Calculated results with some random noise added

wurtzite ZnO (space group P63mc), nitrogen on the oxygen site next to a hydrogen atom at an interstitial site; approximate HSE06; binding energy in the neutral charge state: 2.94 eV